Machine-learning estimates, not calculations

With surrogate r2SCAN+rVV10, we obtain for cubic Fe4N(111) deposited on tetragonal Pt3Ge(101) an interfacial work of separation of 4.36 J/m^2.
With surrogate r2SCAN+rVV10, we obtain for Pnma IrSi(011) on R-3m RbErS2(0001) (remark: this method failed a lab check: work of separation) an interfacial work of separation of 0.34 J/m^2.
Calculations on Pm-3m Ni3Si(110) on I4/mmm Bi2O2Te(103) with surrogate r2SCAN+rVV10 (remark: this method failed a lab check: work of separation) yield an interfacial work of separation of 2.11 J/m^2.
With surrogate r2SCAN+rVV10, we obtain for body-centered tetragonal In(101) deposited on orthorhombic Ti3B4(001) an interfacial work of separation of 2.61 J/m^2.
With surrogate r2SCAN+rVV10, we obtain for cubic SrMg(110) deposited on oP10-CrB4(100) an interfacial work of separation of 2.73 J/m^2.
With surrogate r2SCAN+rVV10, we obtain for hexagonal Co(10-10) deposited on cubic AuZn(100) an interfacial work of separation of 3.15 J/m^2.
With surrogate r2SCAN+rVV10, we obtain for P63/mmc Ti2InN(0001) on Fm-3m Rh(111) an interfacial work of separation of 6.13 J/m^2.
Calculations on I4/mmm TiH2(101) on Cmc21 MoP2(021) with surrogate r2SCAN+rVV10 yield an interfacial work of separation of 2.46 J/m^2.